Estimates for ideal, clean interfaces

Fm-3m Au(110) on P63/mcm Y5Si3(10-10) by ML-estimated r2SCAN+rVV10 => work of separation W_sep 3.51 J/m²
L12 ScRh3 (111)/C15 YPt2 (111) stack by ML-estimated r2SCAN+rVV10 => work of separation W_sep 3.93 J/m²
bcc cesium (110)/columbite calcium metaniobate (010) stack by ML-estimated r2SCAN+rVV10 (remark: this method failed a lab check: work of separation) => work of separation W_sep 0.92 J/m²
orthorhombic Nb3B4 (001)/hexagonal cobalt (0001) stack by ML-estimated r2SCAN+rVV10 => work of separation W_sep 4.35 J/m²
cubic LaMg2 (111)/α-GaGeTe (0001) stack by ML-estimated r2SCAN+rVV10 (remark: this method failed a lab check: work of separation) => work of separation W_sep 0.97 J/m²
P63/mmc Os(10-11) on Pna21 ZnSiN2(010) by ML-estimated r2SCAN+rVV10 (remark: this method failed a lab check: work of separation) => work of separation W_sep 3 J/m²
stannite silver zinc tin sulfide (001)/rhombohedral nickel chloride (0001) stack by ML-estimated r2SCAN+rVV10 => work of separation W_sep 0.28 J/m²
orthorhombic copper germanium telluride (101)/cubic dysprosium dihydride (111) stack by ML-estimated r2SCAN+rVV10 => work of separation W_sep 1.33 J/m²
tetragonal Ti5Si4 (001)/cubic YPd3 (100) stack by ML-estimated r2SCAN+rVV10 => work of separation W_sep 4.14 J/m²
I4/mmm Pt2Si(112) on Cmce CoGe2(201) by ML-estimated r2SCAN+rVV10 => work of separation W_sep 2.6 J/m²
cubic LuMg (111)/cubic strontium fluoride (111) stack by ML-estimated r2SCAN+rVV10 (remark: this method failed a lab check: work of separation) => work of separation W_sep 0.79 J/m²
hexagonal Ru7B3 (0001)/tetragonal dimolybdenum boride (101) stack by ML-estimated r2SCAN+rVV10 => work of separation W_sep 5.35 J/m²
L12 ThRh3 (110)/cubic V3Sb (110) stack by ML-estimated r2SCAN+rVV10 => work of separation W_sep 6.21 J/m²
ruthenium (0001) on top of titanium monosilicide (001) by ML-estimated r2SCAN+rVV10 (remark: this method has passed no lab check, and failed one on pairs that react) => work of separation W_sep 4.63 J/m²
P21/m Pt6Si5(001) on I41md NbAs(101) by ML-estimated r2SCAN+rVV10 => work of separation W_sep 3.08 J/m²
Pnma CoB(001) on Cmcm CsCuO(010) by ML-estimated r2SCAN+rVV10 (remark: this method failed a lab check: work of separation) => work of separation W_sep 0.8 J/m²
bcc molybdenum (110)/rhombohedral RbNdSe2 (10-11) stack by ML-estimated r2SCAN+rVV10 (remark: this method failed a lab check: work of separation) => work of separation W_sep 1.3 J/m²
I4/mcm Ta2Ni(211) on I-43m Pd16S7(110) by ML-estimated r2SCAN+rVV10 => work of separation W_sep 4.3 J/m²
P-6m2 WN(0001) on R-3c AlF3(11-20) by ML-estimated r2SCAN+rVV10 (remark: this method failed a lab check: work of separation) => work of separation W_sep 0.9 J/m²
tetragonal copper indium diselenide (110)/cubic scandium fluoride (110) stack by ML-estimated r2SCAN+rVV10 => work of separation W_sep 0.84 J/m²
Fm-3m Rh2P(111) on Pm-3m TmAu(110) by ML-estimated r2SCAN+rVV10 => work of separation W_sep 3.21 J/m²
rhombohedral Bi4Se3 (0001)/L12 VRh3 (110) stack by ML-estimated r2SCAN+rVV10 => work of separation W_sep 2.56 J/m²
magnesium (0001) on top of rutile-structured silica (110) by ML-estimated r2SCAN+rVV10 (remark: this method failed a lab check: a work of adhesion's change between two substrates) => work of separation W_sep 1 J/m²
cubic yttrium dihydride (110)/perovskite gadolinium orthogallate (110) stack by ML-estimated r2SCAN+rVV10 (remark: this method failed a lab check: work of separation) => work of separation W_sep 1.88 J/m²